Machine-learning estimates.

ML-r2SCAN predicts that Ba6NiIr [R-3] has a spin polarisation of current of -2 %.
ML-r2SCAN gives tetragonal Co4CuHf5 [#123] a spin polarisation of current of 40 %.